About these data: all values are estimated by a machine-learned model of the named method and are neither calculated nor measured. Some random noise has been added.

According to ML-predicted hybrid DFT (HSE06), the binding energy (positive if they attract) (between neutral defects) for a complex of a Cl interstitial and a Sb-for-O substitution in rhombohedral perovskite LaAlO3 equals about 1.44 eV.
We report the ML-predicted hybrid DFT (HSE06) E_bind for neutral pair from neutral constituents (isolated defects minus complex) for a defect pair of oxygen-site antimony and iron in an interstitial position in A-La2O3 as 3.74 eV.
Going by ML-predicted hybrid DFT (HSE06), the binding energy (neutral defects, positive = bound) for the Nb-La pair (Nb(i)–La(Ge)) in rutile germanium dioxide (P42/mnm) should be 4.3 eV.
In this work, the binding energy (positive if they attract) (between neutral defects) for the N-Fe pair (N_i–Fe_B) in h-boron nitride (P63/mmc, hexagonal) at the ML-predicted hybrid DFT (HSE06) level is 2.2 eV.
Entry for Hᵢ-Sᵢ in rutile O₂Sn (No. 136): ML-predicted hybrid DFT (HSE06) E_bind (isolated defects minus complex) for neutral pair from neutral constituents = about 1.16 eV.
For the Re_Sr–C_i pair in tetragonal SrTiO3 (I4/mcm), the ML-predicted hybrid DFT (HSE06) association energy for neutral defects (isolated defects minus complex) is 5.6 eV.
As for a complex of a Zn-on-Zr substitution and interstitial Cu in zircon (ZrSiO<sub>4</sub>), the E<sub>bind</sub> for neutral pair from neutral constituents (isolated defects minus complex) with ML-predicted hybrid DFT (HSE06) comes out at 6.0 eV.
Property: binding energy; system: a single boron adatom next to barium on the Mo sublattice in ML MoS2 (remark: all defects neutral); ML-predicted hybrid DFT (HSE06) value: about 4.7 eV.
The entry for the complex formed by an O interstitial and F on the N site in h-boron nitride (P6_3/mmc) records the ML-predicted hybrid DFT (HSE06) pair binding energy (neutral defects, positive = bound) as 8.9 eV.
The E_bind (positive if bound) for neutral defects for the complex formed by S on the O site and the C interstitial (S_O–Cᵢ) in monoclinic hafnium oxide, according to ML-predicted hybrid DFT (HSE06), is 0.1 eV.
With the ML-predicted hybrid DFT (HSE06) functional, the binding energy (positive if they attract) (between neutral defects) for a pair made of a tungsten atom occupying a titanium lattice site and an antimony atom occupying an oxygen lattice site in rutile TiO2 (No. 136) works out to -1.1 eV.
For a F substitutional on O paired with a Zn substitutional on Mg in B1 MgO, the binding energy Eb (neutral defects, positive if bound) at the ML-predicted hybrid DFT (HSE06) level of theory is 1.0 eV.
Using ML-predicted hybrid DFT (HSE06), we find that the binding energy of the complex for neutral pair from neutral constituents (positive means attraction) for the (Mg_Zn + Cl_i) complex in wurtzite zinc(II) oxide is 0.8 eV.
